Machine-learning estimates, not calculations

crystalline InGaZnO4, with Ga and Zn ordered in rows, As on Zn's site next to I on O's site / surrogate HSE06 / association energy for As_Zn(+3) + I_O(+1) → As_Zn–I_O(+4): -1.25 eV
HfO2, -3 state of the interstitial N atom, monoclinic / surrogate HSE06 / diffusion barrier: 2.31 eV
bixbyite Y2O3, Mo at an Y site paired with a Zn atom occupying an Y site / estimated HSE06 / pair binding energy (Mo_Y(-1) + Zn_Y(-1) → Mo_Y–Zn_Y(-2)): 0.28 eV
wurtzite GaN (space group P63mc), 1NN complex of the Cu-on-Ga substitution with substitutional Mn on the Ga site / surrogate HSE06 (remark: shallow levels aren't counted) / +1/0 level relative to the VBM: 0.66 eV
4H-SiC, substitutional Mg on the Si site with a single Si atom replacing C as its nearest neighbour / ML-predicted HSE06 / binding energy (positive if they attract) (Mg_Si(+1) + Si_C(+1) → Mg_Si–Si_C(+2)): 2.65 eV
BN (space group F-43m), Hf on B's site next to Sb on B's site / ML-estimated HSE06 (remark: shallow levels aren't counted) / +3/+2 level relative to the VBM: 2.86 eV
tetragonal ZrO2, Ca in interstitial configuration [+2] / ML-estimated r2SCAN / diffusion barrier: 1.96 eV
θ-Al2O3, Br on O's site next to S on O's site / ML-predicted HSE06 / E_B (neutral): 0.43 eV
diamond, 1NN complex of Ca on the C sublattice with substitutional Be on the C site / surrogate HSE06 (remark: shallow levels aren't counted) / position of the 0/-1 level above the VBM: 2.12 eV
zinc-blende GaAs (space group F-43m), 1NN complex of K substituting for Ga with a vacant Ga site / ML-HSE06 / binding energy (positive if they attract) (K_Ga(0) + v_Ga(-1) → K_Ga–v_Ga(-1)): 1.68 eV
hafnon, HfSiO4, Ni in place of one Hf atom beside C in place of one Si atom / estimated HSE06 / stabilization energy of the pair in C_Si(-2) + Ni_Hf(-3) → C_Si–Ni_Hf(-5): -0.95 eV
SiGe, ordered as zinc blende (the real alloy is random), O interstitial adjacent to one N atom in an interstitial position / surrogate HSE06 / E_B (neutral): 0.83 eV
β-Ga2O3, Na on Ga's site next to Te on O's site / surrogate HSE06 (remark: shallow levels aren't counted) / (+4/+2) level measured from the valence band maximum: 1.37 eV
α-quartz SiO2, Be-on-Si substitution directly beside substitutional Mg on the Si site / ML-predicted HSE06 (remark: shallow levels aren't counted) / transition level above valence band (-2/-3): 4.67 eV
Si (space group Fd-3m), lutetium migration by the vacancy mechanism, diamond-cubic, on Si's site, paired with a vacancy of Si, charge +3 / surrogate r2SCAN / hopping barrier for long-range diffusion: 2.36 eV
ZnSe, Ru interstitial in charge state +2, zinc-blende / ML-r2SCAN / energy barrier for diffusion (excluding formation): 1.15 eV
alpha-quartz GeO2 (space group P3121), nearest-neighbour configuration of the Li interstitial and Hf occupying one Ge site / ML-predicted HSE06 (remark: shallow levels aren't counted) / +1/-1 thermodynamic level below the CBM: 0.66 eV
wurtzite ZnO (space group P63mc), first-neighbour pair formed by one Ni atom in place of a host Zn atom and interstitial Cr / surrogate HSE06 (remark: shallow levels aren't counted) / +2/+1 thermodynamic level (from VBM): 1.4 eV
bixbyite In2O3 (space group Ia-3), S_O-In_i complex / ML-estimated HSE06 (remark: shallow levels aren't counted) / E(+3/+1) − E_VBM: 2.47 eV